# Output of a DFT surrogate

C$_{9}$Na$_{7}$NO$_{4}$ [P2$_{1}$/c]
functional: ML-HSE06
predicted band gap: 4.05 eV

YBSe3 [P21/c]
functional: an ML model of an optimally tuned hybrid with spin-orbit coupling
predicted band gap: 2.56 eV

KInGe$_{4}$Se$_{6}$S$_{4}$ [C222$_{1}$]
functional: ML-DD-RSH-CAM with spin-orbit coupling
predicted band gap: 3.47 eV

C$_{12}$H$_{20}$ClAs$_{5}$ [P$\bar{1}$]
functional: ML-HSE06
predicted band gap: 3.83 eV

ThSi$_{3}$Pb$_{4}$O$_{16}$ [P2/c]
functional: ML-HSEsol
predicted band gap: 2.41 eV

Tl2Te [Aea2]
functional: ML-HSE06
predicted band gap: 0.55 eV

K$_{8}$Ba$_{2}$La$_{12}$Sn$_{2}$S$_{27}$ [I$\bar{4}$2m]
functional: ML-HSE06
predicted band gap: 1.64 eV

Sn$_{2}$MgSe$_{3}$ [Pnma]
functional: ML-HSE06
predicted band gap: 1.21 eV

HgGaAlS$_{4}$ [I$\bar{4}$]
functional: ML-HSE06
predicted band gap: 3.01 eV

Pu$_{2}$Ti$_{2}$O$_{5}$Te$_{2}$ [I4/mmm]
functional: ML-HSE06
predicted band gap: 0.00 eV

SbCr$_{2}$O$_{5}$ [P2/c]
functional: ML-HSE06
predicted band gap: 2.74 eV

Ti$_{3}$Te$_{2}$ [I4/mmm]
functional: ML-HSE06
predicted band gap: 0.00 eV

Na$_{2}$Ni$_{3}$GaO$_{6}$ [C2]
functional: ML-HSE06
predicted band gap: 1.89 eV

Na2LiBaBr5 [Cmc21]
functional: ML-HSE06
predicted band gap: 5.36 eV

MgCd$_{3}$Se$_{4}$ [P$\bar{4}$3m]
functional: ML-HSE06
predicted band gap: 2.01 eV

BiMg$_{2}$ScO$_{6}$ [R3]
functional: ML-HSE06
predicted band gap: 3.57 eV

Li$_{2}$Co$_{3}$NbO$_{8}$ [R$\bar{3}$m]
functional: ML-HSE06
predicted band gap: 3.56 eV

Ba4AgBi8 [Pmm2]
functional: ML-HSE06
predicted band gap: 0.00 eV

Ca4SbPF2 [P2/m]
functional: ML-HSE06
predicted band gap: 1.51 eV

Ca$_{3}$Ta$_{6}$O$_{11}$ [P$\bar{3}$m1]
functional: ML-HSE06
predicted band gap: 1.45 eV

Sc2NiO6 [P21/c]
functional: ML-HSE06
predicted band gap: 1.95 eV

In$_{2}$PbO$_{5}$ [Cmcm]
functional: ML-HSE06
predicted band gap: 1.81 eV

NaCd$_{26}$Te$_{26}$At [R3m]
functional: ML-HSEsol
predicted band gap: 1.36 eV

V$_{2}$O$_{5}$ [C2]
functional: ML-HSE06
predicted band gap: 3.08 eV

WTe [Pnma]
functional: ML-HSE06
predicted band gap: 0.00 eV

EuSn(TaO4)2 [C2/m]
functional: ML-HSE06
predicted band gap: 1.22 eV

YBe$_{2}$B$_{27}$H$_{36}$ [P$\bar{1}$]
functional: ML-HSE06
predicted band gap: 2.88 eV

Y$_{8}$Sc$_{7}$GaO$_{24}$ [P$\bar{1}$]
functional: ML-HSE06
predicted band gap: 6.22 eV

Ni$_{3}$AgAs$_{3}$ [R$\bar{3}$m]
functional: ML-HSE06
predicted band gap: 0.00 eV

Er2O2S [P-3m1]
functional: ML-HSE06
remark: 4f levels left out
predicted band gap: 4.17 eV

C12H9ClN2O [Cc]
functional: ML-HSE06
predicted band gap: 3.66 eV

Mn$_{2}$Cr$_{3}$Pd$_{2}$Se$_{3}$O$_{12}$ [I4/mmm]
functional: ML-GW (G0W0@r2SCAN)
predicted band gap: 1.57 eV